film of GaAs(110) [F-43m] on Hf2S(0001) [P63/mmc], fit 4 by ML-r2SCAN+rVV10 (remark: this method failed a lab check) -> interface separation energy 2.95 J/m^2
film of La2Si2O7(011) [P21/c] on Sr2Nb2O7(010) [Cmc21] by ML-r2SCAN+rVV10 (remark: this method failed a lab check) -> interface separation energy 0.98 J/m^2
film of KMgF3(110) [Pm-3m] on Zn2V2O7(110) [C2/m] by ML-r2SCAN+rVV10 (remark: this method failed a lab check) -> interface separation energy 0.99 J/m^2
film of MgCl2(0001) [P-3m1] on RbO(011) [Immm] by ML-r2SCAN+rVV10 (remark: this method failed a lab check) -> interface separation energy 0.13 J/m^2
R-3m RbLaO2(10-14) on Cmcm BaCu4S3(011) by ML-r2SCAN+rVV10 (remark: this method failed a lab check) -> interface separation energy 0.78 J/m^2
Fm-3m Pt(110) on P4/mmm TiAlN2(001) [rock salt (100)] by ML-r2SCAN+rVV10 (remark: this method failed a lab check) -> interface separation energy 4.04 J/m^2
P-3m1 BaMg2As2(0001) on Pn-3m Cu2O(111) by ML-r2SCAN+rVV10 (remark: this method failed a lab check) -> interface separation energy 1.56 J/m^2
film of LaNbO4(110) [C2/c] on C(111) [Fd-3m], fit 3 by ML-r2SCAN+rVV10 (remark: this method failed a lab check) -> interface separation energy 1.53 J/m^2
film of NbN(10-11) [P-6m2] on HfIr3(110) [Pm-3m] by ML-r2SCAN+rVV10 (remark: this method failed a lab check) -> interface separation energy 5.39 J/m^2
film of V2MoO8(010) [Cmm2] on La2Si2O7(001) [P21/c], fit 2 by ML-r2SCAN+rVV10 (remark: this method failed a lab check) -> interface separation energy 1.27 J/m^2
Fm-3m LiI(100) on Im-3m W(110) by ML-r2SCAN+rVV10 (remark: this method failed a lab check) -> interface separation energy 1.04 J/m^2
film of Sn(100) [I41/amd] on Cu(100) [Fm-3m], fit 2 by ML-r2SCAN+rVV10 (remark: this method failed a lab check) -> interface separation energy 2.11 J/m^2
film of InSb(110) [F-43m] on MnAs(10-10) [P63/mmc] by ML-r2SCAN+rVV10 (remark: this method failed a lab check) -> interface separation energy 0.90 J/m^2
film of MgAl2Se4(0001) [R-3m] on MoSi2(001) [I4/mmm] by ML-r2SCAN+rVV10 (remark: this method failed a lab check) -> interface separation energy 0.34 J/m^2
Fm-3m Cu(100) on Fm-3m AgBr(100) by ML-r2SCAN+rVV10 (remark: this method failed a lab check) -> interface separation energy 1.27 J/m^2
film of YNi2(110) [Fd-3m] on CdZnTe2(112) [P-4m2] [zincblende (110)] by ML-r2SCAN+rVV10 (remark: this method failed a lab check) -> interface separation energy 1.96 J/m^2
I41/amd BaCu2O2(001) on Fm-3m MgO(100) by ML-r2SCAN+rVV10 (remark: this method failed a lab check) -> interface separation energy 1.04 J/m^2
film of NbSe2(0001) [P63/mmc] on KN3(001) [I4/mcm] by ML-r2SCAN+rVV10 (remark: this method failed a lab check) -> interface separation energy 0.26 J/m^2
film of SmRh(110) [Pm-3m] on AlAs(110) [F-43m], fit 3 by ML-r2SCAN+rVV10 (remark: this method failed a lab check) -> interface separation energy 1.96 J/m^2
film of BaSrTi2O6(100) [I4mm] [perovskite (110)] on AuI(001) [P42/ncm] by ML-r2SCAN+rVV10 (remark: this method failed a lab check) -> interface separation energy 0.28 J/m^2
film of Ru2Si(001) [Pnma] on ZnSe(111)B [F-43m], fit 2 by ML-r2SCAN+rVV10 (remark: this method failed a lab check) -> interface separation energy 1.75 J/m^2
I4/mcm KInTe2(100) on Pn-3m SiC2N4(111) by ML-r2SCAN+rVV10 (remark: this method failed a lab check) -> interface separation energy 0.60 J/m^2
film of Nb(100) [Im-3m] on LaInO3(100) [Pnma] by ML-r2SCAN+rVV10 (remark: this method failed a lab check) -> interface separation energy 2.88 J/m^2
film of ZnSe(110) [F-43m] on KErTe2(10-14) [R-3m] by ML-r2SCAN+rVV10 (remark: this method failed a lab check) -> interface separation energy 0.38 J/m^2
film of Nb3Sn(111) [Pm-3n] on MgO(100) [Fm-3m] by ML-r2SCAN+rVV10 (remark: this method failed a lab check) -> interface separation energy 1.26 J/m^2
film of Zr3AlN(001) [Cmcm] on YPO4(100) [I41/amd] by ML-r2SCAN+rVV10 (remark: this method failed a lab check) -> interface separation energy 1.22 J/m^2
film of CuAlTe2(110) [I-42d] on CdGeAs2(110) [I-42d] by ML-r2SCAN+rVV10 (remark: this method failed a lab check) -> interface separation energy 1.17 J/m^2
film of Mg2Sn(111) [Fm-3m] on SrP(10-10) [P-62m] by ML-r2SCAN+rVV10 (remark: this method failed a lab check) -> interface separation energy 1.06 J/m^2
film of CuMnAs(001) [P4/nmm] on Bi2Se3(0001) [R-3m] by ML-r2SCAN+rVV10 (remark: this method failed a lab check) -> interface separation energy 1.47 J/m^2
film of Pb2ZrTiO6(110) [I4mm] [perovskite (100)] on TaB(010) [Cmcm] by ML-r2SCAN+rVV10 (remark: this method failed a lab check) -> interface separation energy 3.44 J/m^2
Pnma SrCO3(001) on P2/c ScNbO4(010) by ML-r2SCAN+rVV10 (remark: this method failed a lab check) -> interface separation energy 0.90 J/m^2
film of Zr2N2S(10-10) [P63/mmc] on LaN(100) [Fm-3m] by ML-r2SCAN+rVV10 (remark: this method failed a lab check) -> interface separation energy 0.98 J/m^2